Formula & Symmetry & Functional & Electron mass (along c) [m_e] \\
\hline
fluoborite (Mg$_3$(BO$_3$)F$_3$) & - & ML-r2SCAN+rVV10 & 0.49 \\
NaLiFe$_4$F$_{14}$ & P2$_1$/c & ML-r2SCAN & 26.5 \\